Estimates for ideal, clean interfaces

formula & functional & remark & ideal work of separation [J/m²] \\
\hline
Ta2C(01-11)/CoAl(100) & estimated r2SCAN+rVV10 & - & 5.1 \\
CdAs2O6(10-10)/ZnF2(100) & estimated r2SCAN+rVV10 & - & 0.2 \\
Na2PtO2(011)/MgPdF6(01-12) & estimated r2SCAN+rVV10 & - & 1.6 \\
Ti3Se4(10-10)/Ta2N(10-10) & estimated r2SCAN+rVV10 & - & 2.1 \\
Al3Sc(111) on PbF2(110) (fluorite structure) & estimated r2SCAN+rVV10 & this method failed a lab check: a work of adhesion's change between two substrates & 0.9 \\
SnTe(110)/CuGaSe2(110) & estimated r2SCAN+rVV10 & - & 0.4 \\
WTe2(001)/YGe3(001) & estimated r2SCAN+rVV10 & - & 0.5 \\
Ti2Se(010)/CaMg2N2(0001) & estimated r2SCAN+rVV10 & this method failed a lab check: work of separation & 1.8 \\
ScPd3(100)/Pt(111) & estimated r2SCAN+rVV10 & - & 4.5 \\
Pd3Te2(110)/Ti4O5(100) & estimated r2SCAN+rVV10 & - & 2.4 \\
NbO(110)/MgTiO3(10-14) & estimated r2SCAN+rVV10 & this method failed a lab check: work of separation & 1.6 \\
YSb(100)/HoRh(110) & estimated r2SCAN+rVV10 & - & 1.7 \\
PtS(101)/RbDyO2(10-11) & estimated r2SCAN+rVV10 & - & 0.9 \\
P-6m2 WC(10-10) on P63/mmc Nb2AlC(10-10) & estimated r2SCAN+rVV10 & - & 3 \\
CaWO4(001)/triclinic HfZrO4(001) [baddeleyite (001)] & estimated r2SCAN+rVV10 & - & 2.3 \\
Pm-3m CuAu3(111) on P63mc MoN(11-20) & estimated r2SCAN+rVV10 & - & 2.6 \\